Compound, Symmetry, Functional, Opaque-surface solar absorptance α_sol [%]
cubic Th2ScVO6, Fm-3m, ML-DFT-r2SCAN, 76.4